compound  space group  theory  electronic dipole polarizability [Å³ per formula unit]
CuAuP3  C2/m  ML-r2SCAN  17.8
CaZr(SeO₄)₃  #1  ML-HSE06  24.0
SrCa₂V₂O₈  #148  ML-HSE06  18.3
NaLiIn₃Ag₃S₉  #2  ML-r2SCAN and r2SCAN+rVV10  55.7
YPtSb  F-43m  ML-r2SCAN  14.5
Mg6Zn6Cd3CoSe16  P-1  ML-r2SCAN and PBEsol+U  83
Ba₂Co₂ClF₇  #11  ML-r2SCAN+U and HSE06  15.5
CoTiOF₄  #1  ML-r2SCAN  8.4